{"compound": "Co4RuIr5", "space_group": "I4/mmm, no. 139", "method": "ML-r²SCAN", "energy of formation [eV per atom]": 0.05}
{"compound": "a-Ga–In–Hf–Ge–O (16.2 at.% Ga, 9.8 at.% In, 5.6 at.% Hf, 6 at.% Ge and 62.3 at.% O)", "method": "ML-r²SCAN", "remark": "a learned potential made the glass", "static dielectric constant": 13.2}
{"compound": "Ca2ZrNi3P2O13", "space_group": "P21212", "method": "ML-HSE06", "predicted band gap [eV]": 1.86}
{"compound": "Ti2GaN", "space_group": "P6_3/mmc, no. 194", "method": "ML-r2SCAN+rVV10", "predicted band gap [eV]": 0.00}